Surrogate-model predictions

1. HfSiO4 (I41/amd), vacancy of Si next to interstitial C: ML-predicted HSE (remark: shallow levels aren't counted) (+2/+3) thermodynamic transition level above the valence band edge 2.04 eV
2. ZnO, complex formed by substitutional N on the O site and substitutional Be on the Zn site: estimated HSE (remark: shallow levels aren't counted) (+3/+4) thermodynamic transition level above the valence band edge 0.07 eV
3. h-BN, complex formed by substitutional Y on the B site and substitutional S on the N site: estimated HSE (remark: shallow levels aren't counted) (−1/0) thermodynamic transition level above the valence band edge 5.02 eV
4. monoclinic InGaZnO4 (P2/m, no. 10), complex formed by an interstitial H atom and substitutional Na on the Ga site, ordered alloy phase: ML-predicted HSE (remark: shallow levels aren't counted) (0/+1) thermodynamic transition level above the valence band edge 0.42 eV
5. monoclinic ordered Hf0.5Zr0.5O2 (Pc, no. 7), complex formed by substitutional S on the O site and substitutional La on the Hf site, ordered alloy phase: ML-HSE (remark: shallow levels aren't counted) (+5/+7) thermodynamic transition level above the valence band edge 0.64 eV
6. alpha-Al2O3, aluminum divacancy: ML-predicted HSE (remark: shallow levels aren't counted) (−5/−4) thermodynamic transition level above the valence band edge 2.81 eV
7. Si, complex formed by an interstitial vanadium atom and substitutional B: ML-predicted HSE (remark: shallow levels aren't counted) (0/+1) thermodynamic transition level above the valence band edge 0.83 eV
8. quartz-type GeO2, complex formed by an interstitial K atom and substitutional S on the O site: ML-HSE (remark: shallow levels aren't counted) (−1/+1) thermodynamic transition level above the valence band edge 4.69 eV
9. wurtzite AlN (P63mc), C on N's site next to Mn on Al's site: estimated HSE (remark: shallow levels aren't counted) (−1/0) thermodynamic transition level above the valence band edge 2.3 eV
10. C (Fd-3m), B on C's site next to a vacancy of C: ML-predicted HSE (remark: shallow levels aren't counted) (−2/−1) thermodynamic transition level above the valence band edge 3.28 eV
11. GaN, complex formed by an interstitial F atom and substitutional Si on the N site: estimated HSE (remark: shallow levels aren't counted) (+2/+4) thermodynamic transition level above the valence band edge 0.52 eV
12. rutile SnO2 (P42/mnm, no. 136), complex formed by an O interstitial and an interstitial Fe atom: ML-estimated HSE (remark: shallow levels aren't counted) (+1/+2) thermodynamic transition level above the valence band edge 1.44 eV
13. monoclinic HfO2, complex formed by an interstitial H atom and substitutional Se on the O site: estimated HSE (remark: shallow levels aren't counted) (+3/+5) thermodynamic transition level above the valence band edge 0.91 eV
14. β-Ga2O3 (C2/m), As on O's site next to La on Ga's site: ML-HSE (remark: shallow levels aren't counted) (0/+1) thermodynamic transition level above the valence band edge 2.57 eV
15. zircon (ZrSiO4), complex formed by substitutional Sn on the Zr site and substitutional Mg on the Zr site: estimated HSE (remark: shallow levels aren't counted) (0/+1) thermodynamic transition level above the valence band edge 0.43 eV
16. 3C-SiC (F-43m, no. 216), complex formed by substitutional Te on the C site and substitutional Pd on the C site: ML-predicted HSE (remark: shallow levels aren't counted) (+2/+3) thermodynamic transition level above the valence band edge 0.39 eV
17. β-Si3N4 (P63/m, no. 176), complex formed by a Si-site vacancy and substitutional Cd on the Si site: ML-predicted HSE (remark: shallow levels aren't counted) (−5/−4) thermodynamic transition level above the valence band edge 3.66 eV
18. monoclinic ZrO2, complex formed by substitutional Na on the Zr site and substitutional Mg on the Zr site: ML-estimated HSE (remark: shallow levels aren't counted) (−3/−1) thermodynamic transition level above the valence band edge 1.64 eV
19. tetragonal SrTiO3, complex formed by substitutional Li on the Sr site and substitutional Fe on the Ti site: ML-predicted HSE (remark: shallow levels aren't counted) (0/+1) thermodynamic transition level above the valence band edge 0.47 eV
20. C-type Y2O3, complex formed by substitutional N on the O site and substitutional In on the Y site: ML-HSE (remark: shallow levels aren't counted) (+3/+4) thermodynamic transition level above the valence band edge 1.13 eV
21. GaAs, complex formed by an interstitial N atom and substitutional B on the Ga site: ML-estimated HSE (remark: shallow levels aren't counted) (−1/0) thermodynamic transition level above the valence band edge 0.64 eV
22. cubic CeO2, complex formed by substitutional Nb on the Ce site and substitutional N on the O site: ML-predicted HSE (remark: shallow levels aren't counted) (+4/+5) thermodynamic transition level above the valence band edge 1.21 eV
23. alpha-quartz SiO2, complex formed by substitutional Zr on the Si site and substitutional Li on the Si site: ML-estimated HSE (remark: shallow levels aren't counted) (−2/−1) thermodynamic transition level above the valence band edge 4.46 eV
24. 2H-WS2 (P63/mmc), vacancy of W next to interstitial Na: estimated HSE (remark: shallow levels aren't counted) (−1/0) thermodynamic transition level above the valence band edge 0.27 eV